Task: estimate the ML-DFT (r2SCAN) result for InGaO3 (R-3) (at 300 K).
Answer: monoisotopic lattice thermal conductivity 10.7 W/mK

Q: What does ML-RPBE give for the HfZnCu3Pt3(100) surface (Cmc21, orthorhombic)?
A: The adsorption energy of atomic hydrogen at the GGA-RPBE level is -0.32 eV.

Task: estimate the ML-r2SCAN+rVV10 result for trigonal TiTe2(0001) on top of fluorite CaF2(110), fit 3 (remark: this method failed a lab check).
Answer: W_sep 0.27 J/m²

Q: What does ML-r2SCAN with HSE06 band edges give for substitutional As on the S site in BiGa2S4 (P4/nnc, tetragonal) (remark: further charges may be stable)?
A: The ε(0/-) − Ev is 0.90 eV.

Task: estimate the ML-DFT (r2SCAN) result for Li6ZnTe3H2C8O (R-3m, rhombohedral).
Answer: mean κ_lat at 300 K with no phonon–isotope scattering (r2SCAN phonon BTE) 9.9 W/mK

Task: estimate the ML-r2SCAN+rVV10 result for hafnium magnesium oxynitride glass (Mg/(Hf+Mg) = 0.06, N/(N+O) = 0.15) (remark: a learned potential made the glass).
Answer: mass density ρm 9.49 g/cc

Task: estimate the ML-r2SCAN+rVV10 result for KAl2GeAs (P63mc, hexagonal) (temperature: 300).
Answer: mean κ_lat at 300 K with no phonon–isotope scattering (r2SCAN phonon BTE) 7.2 W/mK

Task: estimate the ML model of a dielectric-dependent hybrid + SOC result for β-Al1.25In0.25Ga0.5O3/β-Al1.5In0.5O3 on β-Al0.75Ga1.25O3(001) (remark: this method failed a lab check).
Answer: conduction band offset Ec(second layer) − Ec(first layer) 0.11 eV

Q: What does ML-HSE06 + SOC give for the Cd0.75Zn0.25Se/CdS interface, (110) orientation, at the in-plane lattice constant of GaAs (remark: this method failed a lab check)?
A: The valence band offset Ev(first layer) − Ev(second layer) is 0.70 eV.

Task: estimate the ML-r2SCAN+rVV10 result for P0.42Si0.4Al0.18O2.12 glass (remark: a learned potential made the glass).
Answer: mass density ρm 2.36 g/cc

Task: estimate the ML-r2SCAN with HSE06 band edges result for substitutional Al on the Mg site in MgSiO3 (C2/c, monoclinic) (remark: further charges may be stable).
Answer: ε(+/0) − Ev 6.13 eV

Q: What does ML-r2SCAN+rVV10 give for Sb(0001) on a HfC(001) substrate (remark: this method failed a lab check)?
A: The W_sep is 0.70 J/m².

Task: estimate the ML-r2SCAN+rVV10 result for Al3Sc(111) on a baddeleyite-structured ZrO2(001) substrate (remark: this method failed a lab check).
Answer: W_sep 1.47 J/m²

Task: estimate the ML-DFT (r2SCAN) result for Ba3Mg12Mn6Cu2As (Pc).
Answer: shear modulus G 21.8 GPa

Q: What does ML-r2SCAN+rVV10 with HSE06 band edges give for single-layer PbI2 contacted by Ga(010) (remark: this method failed a lab check)?
A: The n-type SBH is -0.01 eV.

Q: What does ML-r2SCAN+rVV10 give for orthorhombic Ag2BaSnSe4(010) on top of trigonal HfSe2(0001) (remark: this method failed a lab check)?
A: The W_sep is 0.22 J/m².

Task: estimate the ML-r2SCAN+rVV10 with HSE06 band edges result for CoAl(110) on SnO(001) (litharge structure).
Answer: n-type SBH -0.23 eV

Task: estimate the ML-r2SCAN+rVV10 result for a neutral Nd vacancy in NdCuTe2 (P21/c, monoclinic) (Nd-rich).
Answer: formation energy E_f 5.33 eV

Q: What does ML-DFT (r2SCAN) give for Zr9In3N2 (P-3m1, trigonal)?
A: The average linear thermal expansivity at T = 300 K is 7.9 ppm/°C.

Q: What does ML-hybrid DFT (HSE06) give for Sc2TeO6 (Pbcn)?
A: The static dielectric constant κ is 15.0.

Q: What does ML-DFT (r2SCAN) give for the Ta2C/c-BN(001) contact?
A: The energy per unit interface area is 3.90 J/m².

Q: What does an ML model of the study of adsorption in HSE06 (starting from r2SCAN's structures) give for the (0001) surface of CaAl2O4 (R-3m)?
A: The HSE06-calculated hydrogen adsorption energy ΔE_H is 2.25 eV.

Task: estimate the ML-DFT (r2SCAN) result for the Mn5Si3/β-Ga2O3(010) contact.
Answer: energy per unit interface area 2.80 J/m²

Q: What does ML-DFT (r2SCAN) give for the Cs2MoOF6(11-1) surface (Cm, monoclinic)?
A: The surface energy per unit area is 0.14 J/m².

Q: What does ML-HSE06 + SOC give for In0.3125Ga0.6875As/In0.75Al0.25As on In0.0625Ga0.9375As(001) (remark: this method failed a lab check)?
A: The valence band offset Ev(first layer) − Ev(second layer) is 0.00 eV.

Q: What does ML-DFT (r2SCAN) give for Li2MgNi4SeO11 (P21, monoclinic)?
A: The enthalpy of formation is -1.40 eV atom⁻¹.

Q: What does ML-DFT (r2SCAN) give for Cs3Y3Se4S2 (Cmcm, orthorhombic)?
A: The estimated energy band gap is 2.14 eV.

Q: What does ML-r2SCAN with HSE06's shift give for amorphous Hf48Si33Co13Bi6 oxide (remark: a learned potential made the glass; this method failed a lab check)?
A: The estimated Tauc gap is 4.78 eV.

Q: What does ML-DFT (r2SCAN) give for Si2Ti6WN9 (R3m)?
A: The shear modulus G is 125 GPa.

Task: estimate the ML-DFT (r2SCAN) result for Cs17Sn14Mo3Au6 (C2/m, monoclinic) (remark: without LO-TO splitting).
Answer: ω_max(Γ) 256 1/cm

Task: estimate the ML model of a dielectric-dependent hybrid + SOC result for the Sr0.5Ca0.5Hf0.25Sn0.75O3/YScO3 interface, (001) orientation, at the in-plane lattice constant of KTaO3 (remark: this method failed a lab check).
Answer: valence band offset Ev(first layer) − Ev(second layer) -0.86 eV

Q: What does ML-hybrid DFT (HSE06) give for the (10-1) surface of Cs3BO3 (P21/m) (from the bulk band edges)?
A: The E_vac − E_VBM is 3.02 eV.